Compound	Space group	Theory	Remark	Result
Sr3Zn3Si10NiIr4	I-4m2	ML-DFT (r2SCAN)	-	reflectance (λ = 650 nm) 48.4 %
Sr3AlIrO6	R-3c	ML-DFT (r2SCAN)	-	F_vib(50 K) 60.5 meV atom⁻¹
NiGe(210) (MnP type) covered by Ni(001)	-	ML-r2SCAN+rVV10	this method failed a lab check	work of adhesion (capped at twice the metal surface energy) 3.27 J m-2
IrVSi	Cmcm	ML-DFT (r2SCAN)	-	solar-weighted absorptance of an optically thick sample 44.5 %
Ca3In(BO3)3	R-3	ML-hybrid DFT (HSE06)	-	predicted band gap with SOC 5.83 eV
Sb4Se4	P2_1/c	ML-r2SCAN+rVV10	-	E_coh per atom 2.93 eV per atom
Ca2MnTiO6	P4/mmm	ML-r2SCAN+U	-	logarithmic derivative of the magnetic moment with respect to volume 0.53
Sc3Sb5O12	I-43m	ML-DFT (r2SCAN)	-	F_vib(100 K) 58.5 meV atom⁻¹